Estimated by a model fitted to DFT

According to ML-predicted r²SCAN+rVV10, Pt2Si3(0001) deposited on Sr2TiO4(001) (remark: this method failed a lab check: work of separation) has a work of separation W_sep of 1.53 J/m^2.

According to ML-predicted r²SCAN+rVV10, Fd-3m ZrMo2(111) on P63/mmc ZrNi3(0001) has a work of separation W_sep of 4.81 J/m^2.

At the ML-predicted r²SCAN+rVV10 level, Hf(10-11) deposited on V2AlC(0001) shows a work of separation W_sep of 4.27 J/m^2.

According to ML-predicted r²SCAN+rVV10, ErAs(100) deposited on V5Si3(100) has a work of separation W_sep of 2.48 J/m^2.

At the ML-predicted r²SCAN+rVV10 level, CaSb2O6(11-20) deposited on Fe2O3(0001) shows a work of separation W_sep of 1.26 J/m^2.

According to ML-predicted r²SCAN+rVV10, P4/mbm Mo3B2(110) on I4/mcm Co2B(101) has a work of separation W_sep of 5.31 J/m^2.

At the ML-predicted r²SCAN+rVV10 level, I4/mmm SrGa4(101) on I4/mmm Ba2ZrO4(001) (remark: this method failed a lab check: work of separation) shows a work of separation W_sep of 0.99 J/m^2.

According to ML-predicted r²SCAN+rVV10, TaB2(10-11) deposited on hexagonal Co(0001) has a work of separation W_sep of 4.36 J/m^2.

At the ML-predicted r²SCAN+rVV10 level, CoSi2(110) deposited on YBO3(100) (remark: this method failed a lab check: work of separation) shows a work of separation W_sep of 1.4 J/m^2.

At the ML-predicted r²SCAN+rVV10 level, Pm-3m CuAu3(111) on Fm-3m Cu(111) shows a work of separation W_sep of 2.88 J/m^2.

At the ML-predicted r²SCAN+rVV10 level, Al(111) deposited on MgPd(111) shows a work of separation W_sep of 2.98 J/m^2.

At the ML-predicted r²SCAN+rVV10 level, NiAs(10-11) deposited on ZrTe3(001) shows a work of separation W_sep of 1.11 J/m^2.

According to ML-predicted r²SCAN+rVV10, Ru(10-10) deposited on ThGe(100) has a work of separation W_sep of 3.98 J/m^2.

According to ML-predicted r²SCAN+rVV10, La2BiO2(101) deposited on Ti2O(01-11) has a work of separation W_sep of 1.79 J/m^2.

At the ML-predicted r²SCAN+rVV10 level, NiB(110) deposited on Zr9S2(101) shows a work of separation W_sep of 4.55 J/m^2.

At the ML-predicted r²SCAN+rVV10 level, HoHg(110) deposited on TlCl(110) (remark: this method failed a lab check: work of separation) shows a work of separation W_sep of 1.39 J/m^2.

According to ML-predicted r²SCAN+rVV10, PdSe2(001) deposited on SrN6(001) has a work of separation W_sep of 0.23 J/m^2.

According to ML-predicted r²SCAN+rVV10, Si-terminated W5Si3-structured Mo5Si3(110) with a Ce(111) overlayer (remark: this method has passed no lab check, and failed one on pairs that react) has a work of separation W_sep of 3.08 J/m^2.

At the ML-predicted r²SCAN+rVV10 level, Os(0001) on NiGe(011) (MnP structure) (remark: this method has passed no lab check, and failed one on pairs that react) shows a work of separation W_sep of 3.06 J/m^2.

According to ML-predicted r²SCAN+rVV10, ZrGeTe4(010) deposited on Mg2Si(110) has a work of separation W_sep of 0.47 J/m^2.

At the ML-predicted r²SCAN+rVV10 level, GeO2(101) (rutile type) with an Al3Sc(111) overlayer (remark: this method failed a lab check: a work of adhesion's change between two substrates) shows a work of separation W_sep of 3.14 J/m^2.

At the ML-predicted r²SCAN+rVV10 level, TaB2(10-11) deposited on InN(11-20) (remark: this method failed a lab check: work of separation) shows a work of separation W_sep of 1.78 J/m^2.

According to ML-predicted r²SCAN+rVV10, P-6m2 WC(10-10) on Pm-3n V3Si(110) has a work of separation W_sep of 5.49 J/m^2.

According to ML-predicted r²SCAN+rVV10, Nb(110) deposited on NbAs(001) has a work of separation W_sep of 4.78 J/m^2.